Estimates for ideal, clean interfaces

| formula | method | remark | interfacial work of separation [J m⁻²] |
|---|---|---|---|
| MgPd (100) on top of Zr3Ge (100) | estimated r2SCAN+rVV10 | - | 3.71 |
| ZnCl2 (010) on top of NaCl (100) | estimated r2SCAN+rVV10 | - | 0.29 |
| DyH2 (111) on top of MnTe (0001) | estimated r2SCAN+rVV10 | this method failed a lab check: work of separation | 0.91 |
| Nb3Sn (111) on top of Ti (0001) | estimated r2SCAN+rVV10 | - | 4.07 |